According to ML-r²SCAN, Cr5MnRu6 [Cmmm] has a spin polarisation of current of 11 %. According to ML-r2SCAN+U, KMo4O10 [Cmcm] has a spin polarisation of current of 62 %.